Estimates, from a fitted model

Table. ML-estimated Debye characteristic temperature [kelvin].
Tm4Sb3 217
NaMn4InSi8 517
HfN0.8415S0.0935 411
Ca2La2CoW3O15 376
Pr0.99Ce0.01 150
CuGe 330
CaAl0.03In1.97S4 267
Ba3Hf2Cr3P5O24 398
F2 157
Y5Rh2In4 258
Rb6OAs4 149
BaHoAgTe3 174
MnGaSi (space group Pnma) 445
KP2 (space group Fd-3m) 243
YNi6Si4.2Ge1.8 479
KC6 544